Cd3SeTe2 (Fdd2, orthorhombic)
functional: ML-r2SCAN+rVV10 and r2SCAN
max. longitudinal piezo coefficient d: 3.5 pC/N